Estimates, from a fitted model

ML-estimated tensile modulus [GPa]
CoMoC2, 390
Ta0.81V0.19C, 507
Ni5Si3, 200
Ti0.63Hf0.37C, 440
ZrTiWC3, 470
CdIn7Ag3Se13, 40
LaGd2NbO7, 180
Ag2S0.96Se0.04, 28
Ti1.053Al1.638Ir0.3Si0.009, 200
Sr(HO)2, 48
Ag2O0.92Se0.08 (P2_1/c), 29
Ti3Nb2Sn3O2, 150
HfNb4ZrN4, 360
Ce4TiB4S, 140
B4N, 490
Ag0.98Li0.02CoO2.058, 150
Rh3Si (Fm-3m), 260
Ti0.81In0.19, 130
Zr0.96W0.04N, 390
Al0.27Ag0.73, 80
LaZn3, 80
Ni0.18Au0.82, 100
CCeO2Si2, 170
Li2In4Ru2Au3, 110
Mo0.3V0.7C, 470
CaSn2 (Fd-3m), 55
Mn0.9184Ga0.3333Fe0.0483, 160
CaErGaSiO6, 180
TbInPtO5, 180
TeRh3, 160
BaGa2Ge2, 72
W6Rh7, 370